# Surrogate-model predictions for real and hypothetical materials (not first-principles results)

| compound | theory | remark | ideal work of separation with unrelaxed surfaces [J/m2] |
|---|---|---|---|
| Co3Y–SiO2 interface | ML-DFT (r2SCAN) | a learned potential made the glass | 2.17 |